Estimated by a model fitted to DFT

crystal & theory & remark & work of separation [J m-2] \\
\hline
Pnma CoB(001) on Fm-3m Na2Te(111) & ML-r2SCAN+rVV10 & this method failed a lab check: work of separation & 0.84 \\
I4/mcm Mo₅Si₃(101)/Pm3̄m ScRh₃(111) & ML-r2SCAN+rVV10 & - & 4.58 \\
P6₃/mmc Ho(0001)/P3̄m1 Pr₂O₂S(0001) & ML-r2SCAN+rVV10 & this method failed a lab check: work of separation & 1.76 \\
Fm3̄m InTe(100)/Pn3̄m SiC₂N₄(100) & ML-r2SCAN+rVV10 & this method failed a lab check: work of separation & 0.59 \\
P6₃/mmc InGaO₃(112̄0)/I4/m Ba₂CaWO₆(110) & ML-r2SCAN+rVV10 & - & 2.05 \\
R3̄m RbSmO₂(101̄4)/R3̄c LaAlO₃(101̄4) & ML-r2SCAN+rVV10 & - & 0.98 \\
I4/mcm Ni₂B(101)/Pm3̄m PdCu₃(100) & ML-r2SCAN+rVV10 & - & 3.61 \\
P3̄m1 Sc₂C(0001)/Pnma LaInO₃(110) & ML-r2SCAN+rVV10 & this method failed a lab check: work of separation & 3.49 \\
Pm-3m ErMg(111) on Fm-3m Li2Te(111) & ML-r2SCAN+rVV10 & this method failed a lab check: work of separation & 0.93 \\
Pmmn Cu3Al(021) on Pnma NiSi(001) & ML-r2SCAN+rVV10 & - & 2.81 \\
P6₃/mcm Ti₅Si₃(101̄0)/Fm3̄m LaS(100) & ML-r2SCAN+rVV10 & - & 2.29 \\
Fm-3m DyH2(110) on Fm-3m Rh(100) & ML-r2SCAN+rVV10 & - & 3.12 \\
Fm3̄m Tl₂PtCl₆(110)/I4mm Pb₂ZrTiO₆(100) [perovskite (110)] & ML-r2SCAN+rVV10 & - & 0.38 \\
Im3̄m Li(100)/Cmcm ScSi(001) & ML-r2SCAN+rVV10 & - & 1.54 \\
R3̄m RbDyO₂(101̄4)/Ibam Ba₂ZnSb₂(110) & ML-r2SCAN+rVV10 & - & 0.58 \\
Pm3̄m SrTl(111)/Fm3̄m Na₂Te(111) & ML-r2SCAN+rVV10 & this method failed a lab check: work of separation & 0.47 \\